Q: What does ML-r2SCAN+U+rVV10 give for Br6 Fr2 Li1 Mo1 (#225)?
A: The hole mass is 2.1 m_e.

Task: estimate the ML-r2SCAN+rVV10 result for Ca1 In2 P2 (#194).
Answer: hole mass 0.19 m_e